Output of a DFT surrogate for materials that may not exist

Within ML-r2SCAN meta-GGA, Mn2GaCr3Se8 [R-3m] (at 300 K) is found to have an isotopically pure κ<sub>ph</sub> of 7 W m⁻¹ K⁻¹.
Within ML-r2SCAN meta-GGA, monoclinic Ga<sub>3</sub>O<sub>4</sub> [P2/m, no. 10] is found to have a lattice contribution to the thermal conductivity at 300 K (directional average, single isotope per element, r2SCAN + BTE) of 9 W m⁻¹ K⁻¹.